Neural-network predictions (not calculations).

Task: estimate the ML-HSE06 result for SrBaMgAs2 in I4mm.
Answer: estimated band gap 1.22 eV